Estimates for ideal, clean interfaces

compound, functional, remark, work of separation [J m-2]
film of TaN (10-10) [P-6m2] on CuBr (110), ML-r²SCAN+rVV10, this method failed a lab check: work of separation, 0.52